Machine-learning estimates, not calculations

α-Al2O3, B_Al-Sn_Al complex by ML-HSE06 (remark: shallow levels aren't counted) -> transition level above valence band (+1/-1) 5.53 eV
HfO2 (Pca21), vanadium migration by the interstitial mechanism, polar orthorhombic, charge +3 by ML-predicted r2SCAN -> migration barrier 2.54 eV
α-quartz SiO2, Sn substituting for Si in the first coordination shell of one Fe atom in an interstitial position by estimated HSE06 -> binding energy (positive if they attract) (Sn_Si(-1) + Fe_i(-1) → Sn_Si–Fe_i(-2)) 0.97 eV
Si-I, Bi_Si-Pd_Si pair by estimated HSE06 -> energy released by the reaction Bi_Si(+1) + Pd_Si(0) → Bi_Si–Pd_Si(+1) 0.22 eV
wurtzite AlN, C at a site normally held by N immediately neighbouring Se occupying one N site by estimated HSE06 -> fixed-charge binding energy for C_N(+1) + Se_N(+1) → C_N–Se_N(+2) 0.41 eV
rutile TiO2 (P42/mnm), Li_i-Mn_i complex by ML-predicted HSE06 (remark: shallow levels aren't counted) -> transition level for +2/+1 relative to the VBM 2.82 eV
diamond, nearest-neighbor pair of indium replacing a carbon atom and beryllium substituting for carbon by surrogate HSE06 (remark: shallow levels aren't counted) -> (+1/0) level measured from the valence band maximum 0.62 eV